Estimates, from a fitted model

Each compound, then its ML-estimated enthalpy of formation ΔH_f [eV/atom]
Sc2Se3: -1.91
Pr2S2O: -2.96
H24 O18 Pb1 Sb2 (P3, No. 143): -1.08
Cs2 I9 P1 W1: -0.65
In1 O3 Tm1: -2.95
B5 Cl1 Mg8 N10: -1.19
Br1 Cd1 Se3: -0.42
Br3 Cd1 K1: -1.48
Ga2NiRu: -0.45
Ag3 N1 O3 W1: -0.79
KTl2AuCl10: -0.88
F6 Na2 Pt1: -2.27
Sm2HgPt2S8: -1.11
Br6 Ce1 Rb3: -2.12
Hf3Ti2O10: -3.58
HfBi: -0.44
H3 S1: -0.05
Ir1 P1: -0.60
Ge2Br2O: -0.89
Mg0.98Ni0.02O: -3.07
F5Sb: -2.26
F6 Li3 Tl1: -2.67
F14 Mg1 Na4 Ti2: -3.44
NaGaH2CS5: -0.52
Al1 Au1: -0.41
PtSi2: -0.44
P5 Pr1: -0.67
SbP: -0.04
Se13Ga4: -0.47
Li3 Se4 V1: -1.03
Cs1 H2: -0.27
H24 Ni1 O18 P2: -1.27